Surrogate-model predictions

The Li_Hf–Sc_Hf center in monoclinic HfO2 (P21/c, monoclinic) was studied in ML-DFT-HSE06, where its association energy (positive = bound) for neutral pair from neutral constituents equals 0.9 eV.
The B_Si–N_Si center in 3C-SiC was studied in estimated DFT-HSE06, where its association energy (positive = bound) for Fermi level at the conduction band minimum equals 0.46 eV.
Interstitial Co next to interstitial Na in diamond cubic Si (Fd-3m) was studied in ML-predicted DFT-HSE06, where its association energy (positive = bound) for neutral pair from neutral constituents equals 0.23 eV.